Crystal; Space group; Method; Birefringence at 589 nm
AlSeI; No. 63; ML-r2SCAN+rVV10 shifted to the HSE06 gap; 0.134
Li2ThS3; No. 12; ML-r2SCAN+rVV10 shifted to the HSE06 gap; 0.075
Sr2Nd2Cr3MoO12; No. 12; ML-r2SCAN+U shifted to the HSE06 gap; 0.192
Al2Bi2As2O11; Aem2; ML-r2SCAN shifted to the HSE06 gap; 0.047
Tl3Au5S4; No. 5; ML-r2SCAN+rVV10 shifted to the HSE06 gap; 0.38
Ca2CePoO6; R-3; ML-r2SCAN shifted to the HSE06 gap; 0.066
CaYAgTe3; No. 11; ML-r2SCAN+rVV10 shifted to the HSE06 gap; 0.161
Na2TlSnCl8; No. 2; ML-r2SCAN+rVV10 shifted to the HSE06 gap; 0.166
K2HoF5; No. 47; ML-r2SCAN shifted to the HSE06 gap; 0.0066
Ni5CeO4(BO3)2; No. 26; ML-r2SCAN+U shifted to the HSE06 gap; 0.28
Sm2Ti2O5S2; No. 139; ML-r2SCAN shifted to the HSE06 gap; 0.025
GaIn(SnO3)2; No. 15; ML-r2SCAN shifted to the HSE06 gap; 0.28